Neural-network predictions for materials that may not exist (not simulated directly)

According to ML-HSE06+D3, CaGeAs2 (C2/c) has an estimated band gap with SOC of 1.05 eV.
According to ML-r²SCAN, SHfSi2O7 (C2) has an estimated band gap with SOC of 4.09 eV.
According to ML-r²SCAN, Cu2GeSe4 (P4bm) has an estimated band gap with SOC of 0.00 eV.
According to ML-HSE06, CH6GeI3P3 (P21/c) has an estimated band gap with SOC of 2.54 eV.
At the ML-r2SCANh level, Hf8Ge(CN2)15N2 (P1) shows an estimated band gap with SOC of 3.68 eV.
At the ML-r2SCAN+rVV10 level, CaH3OCl3 (Cm) shows an estimated band gap with SOC of 5.77 eV.
According to ML-r2SCAN+rVV10, SrYBi2 (R-3m) has an estimated band gap with SOC of 0.00 eV.
At the ML-HSE06 level, Mg2BeTe3 (Cmc21) shows an estimated band gap with SOC of 3.07 eV.
At the ML-HSE06 level, LaV4Mo6 (Cmcm) shows an estimated band gap with SOC of 0.01 eV.
At the ML-r2SCAN+rVV10 level, Cs2ReCl5F (I4mm) shows an estimated band gap with SOC of 1.82 eV.
According to ML-HSE06, SrZnS2 (P4/mbm) has an estimated band gap with SOC of 2.64 eV.
At the ML-HSE06 level, Rb2Na2TiS4 (P42/mcm) shows an estimated band gap with SOC of 3.37 eV.